A fitted model's guesses (not first-principles results)

formula  space group  method  bulk modulus B0 [GPa]
ZrNi2Ga  Cmcm  ML-r2SCAN meta-GGA  165
CuRuV7  I-4m2  ML-DFT (PBEsol)  218
B6Sc5  Cmmm  ML-r2SCAN meta-GGA  132
PPb2Pd16SmSn2  P-3m1  ML-r2SCAN meta-GGA  147